At the ML-r²SCAN+rVV10 level, orthorhombic Cu2Ga2Y3La5P8 (space group Fmmm) shows a formation enthalpy of -1.38 eV atom⁻¹.

At the ML-DFT (r2SCAN) level, trigonal SiN2S3O14 (space group P321) shows a formation enthalpy of -1.09 eV atom⁻¹.

At the ML-r²SCAN+rVV10 level, monoclinic WSc3N5 (space group P21/c) shows a formation enthalpy of -1.62 eV atom⁻¹.

According to ML-r²SCANh, K2MoSe4 (space group Pnma) has a formation enthalpy of -1.00 eV atom⁻¹.